Machine-learning estimates, not calculations

C [Fd-3m], S migration by the interstitial mechanism, diamond-cubic, charge +1; ML-predicted r²SCAN; migration barrier 2.52 eV
rhombohedral YOF, interstitial Cr diffusion, q=0; estimated r²SCAN; migration barrier 1.71 eV
GaAs, vacancy-mediated Br diffusion on the As sublattice, q=+1; ML-predicted r²SCAN; migration barrier 2.56 eV
BAs [F-43m], Mn migration by the interstitial mechanism, zinc-blende, charge +2; ML-HSE06; migration barrier 1.9 eV
4H-SiC, vacancy-mediated Lu diffusion on the Si sublattice, q=0; ML-predicted r²SCAN; migration barrier 5.07 eV
ZnSe, vacancy-mediated S diffusion on the Se sublattice, q=+2; ML-HSE06; migration barrier 1.57 eV
bcc Ta, vacancy-mediated Be diffusion on the Ta sublattice; ML-estimated r²SCAN; migration barrier 0.95 eV
GaSb, interstitial P diffusion, q=-1; ML-predicted r²SCAN; migration barrier 0.67 eV